# Values estimated by a neural network for possibly hypothetical materials (not first-principles results)

ML-r²SCAN run on Be2HgSi2O7 (Pmn21) finished: transverse sound velocity = 3.50 km/s
ML-r²SCAN+U run on Ti2WSb3O12 (R-3c) finished: transverse sound velocity = 3.20 km/s
ML-r²SCAN run on La4Al3Si9Pd2S6 (I4/mmm) finished: transverse sound velocity = 3.37 km/s
ML-r²SCAN run on La3MgIn (Cmcm) finished: transverse sound velocity = 1.93 km/s